Estimated by a model fitted to DFT

| Formula | Theory | Remark | Separation work [J m⁻²] |
|---|---|---|---|
| Ti5Si3(0001) [P63/mcm]/GaSe(0001) [P63/mmc] | surrogate r2SCAN+rVV10 | this method failed a lab check: work of separation | 0.85 |
| P63mc ZnS(10-10) on P42/nmc ZrO2(101) | surrogate r2SCAN+rVV10 | - | 1 |
| Co2AlSi2(0001) [P-3m1]/LaSb(100) [Fm-3m] | surrogate r2SCAN+rVV10 | - | 1.51 |
| Cmcm CrB(010) on Fm-3m Rh(100) | surrogate r2SCAN+rVV10 | - | 5.47 |